Machine-learning estimates (not calculations)

[ML-DFT (r2SCAN)] Ba6HfO8 (space group Fm-3m, cubic) (remark: without LO-TO splitting): ω_max(Γ) = 552 1/cm